Approximate values from a learned model for possibly hypothetical materials (not calculations).

compound, symmetry, case, method, remark, result
Dy2TaN3, P63/mmc, -, ML-r²SCAN, -, shear modulus G 156 GPa
"Co2Si on Si(001), with segregated Zr", -, -, ML-r²SCAN, -, areal energy density of the interface 0.33 J/m^2
hexagonal Al₃Rh₈TaV₅Zn₁₅, No. 194, -, ML-PBEsol, -, bulk elastic modulus 169 GPa
"In₀.₂₅Ga₀.₇₅Sb/In₀.₁₂₅Al₀.₈₇₅Sb, pseudomorphic on InAs₀.₃₇₅Sb₀.₆₂₅(001)", -, -, ML-HSE06 + SOC, this method failed a lab check, conduction-band edge of In₀.₁₂₅Al₀.₈₇₅Sb above that of In₀.₂₅Ga₀.₇₅Sb 0.80 eV
La3CuO6, Cmc21, "(530) surface, from the bulk band edges", ML-r²SCAN, -, E_vac − E_VBM 5.08 eV
ZnS0.6875Te0.3125/ZnS0.375Se0.625 on InP0.875Sb0.125(001), -, -, ML-HSE06 + SOC, this method failed a lab check, conduction-band edge of ZnS₀.₃₇₅Se₀.₆₂₅ above that of ZnS₀.₆₈₇₅Te₀.₃₁₂₅ -0.04 eV
Sr dissolved in Cu at 850 K, -, -, ML-r²SCAN, -, grain boundary segregation free energy -1.93 eV
monoclinic thorium pyrophosphate (001) surface, No. 4, from the bulk band edges, ML-r²SCAN, -, E_vac − E_VBM 8.86 eV